Neural-network predictions for materials that may not exist:

We ran ML-r2SCAN+rVV10 on NaRbCdSiSe4 (C2/c, no. 15) and found that its mean lattice thermal conductivity with one isotope of each element at 300 K by the Boltzmann equation in r2SCAN is 0.43 W/(m K). We ran ML-r²SCAN on barium cuprate (Cmcm, no. 63) (300 K) and found that its isotopically pure lattice thermal conductivity is 4.8 W/(m K). We ran ML-r²SCAN on PbBeO2 (I-42d, no. 122) (temperature: 300) and found that its mean lattice thermal conductivity with one isotope of each element at 300 K by the Boltzmann equation in r2SCAN is 3.04 W/(m K). When Zr2Ga5Si3Au5O25 (P21/m) (at 300 K) is calculated with ML-r²SCAN, the isotopically pure lattice thermal conductivity is 6.6 W/(m K).